This document contains no calculations or measurements, only machine-learned estimates of what each named method would give. Some random noise has been added.

For the complex formed by an interstitial Nb atom and an interstitial Ru atom (Nb(i)–Ru(i)) in cubic CdTe, we find the estimated HSE06 E_bind (positive if bound) for neutral pair from neutral constituents to be 3.2 eV.
If estimated HSE06 is used for As incorporated on the C sublattice paired with an O interstitial defect in 4H-silicon carbide (P6$_3$mc), the resulting pair binding energy for neutral pair from neutral constituents (positive means attraction) is about 2.1 eV.
System: a nearest-neighbor Fe_Ge–Re_Si pair in zinc blende Si0.5Ge0.5 (ordered alloy phase); functional: estimated HSE06; binding energy of the complex for neutral pair from neutral constituents (positive = bound): about 1.1 eV.
The short answer is that the estimated r2SCAN+rVV10 relaxed film-substrate work of separation for YAlO$_3$(100) coated with Ta(110), with S at 0.90 monolayer coverage at the boundary (remark: this method failed a lab check: a work of adhesion's change between two substrates) is about 0.70 J/m^2.
Note on the NiAl(110)/CoSi$_2$(110) boundary decorated with O at a dose of 4.2e14 cm^-2 (remark: this method has passed no lab check, and failed one on pairs that react): relaxed separation work with estimated r2SCAN+rVV10 is about 1.82 J/m^2.
Entry for Al on Ga's site next to Br on As's site in CuAu-type InGaAs2 (an ordered alloy): estimated HSE06 binding energy of the complex for neutral defects (energy cost of separating the pair) = 0.7 eV.
Estimated r²SCAN puts the segregation energy (negative when the best interface site is more stable than a site inside the semiconductor) for a single Nb interstitial at the Er$_5$Si$_3$ (Mn5Si3 type)/Si(001) interface (remark: an idealized interface) at -2.3 eV.
As for rock salt-type TaN(001) coated with Ni(001), with 10.4 F atoms per square nanometre at the boundary (remark: this method has passed no lab check, and failed one on pairs that react), the interfacial work of separation with estimated r2SCAN+rVV10 comes out at 0.6 J/m^2.
When the V$_3$Ir (relaxed from COD 1523683)/Si(001) interface with one B atom in an interstitial position (remark: an idealized interface) is treated with estimated r²SCAN, the interfacial segregation energy is -4.0 eV.
Evaluating the binding energy (separated minus paired, all defects neutral) for substitutional Be on the Te site with the Si-on-Mo substitution as its nearest neighbour in 1L MoTe$_2$ with estimated HSE06 gives 1.68 eV.
For the defect in diamond cubic Si made by adding an extra Ag atom between lattice sites to a complex of one vacancy and one Bi on adjoining lattice sites, the trapping energy (energy released when the neutral cluster binds one more neutral interstitial) at the estimated HSE06 level of theory is 3.4 eV.
